Machine-learning estimates, not calculations

Task: estimate the estimated HSE06 result for the V_O-Li_i pair in monoclinic HfO2 (P21/c).
Answer: binding energy (Fermi level at the conduction band's bottom) 1.19 eV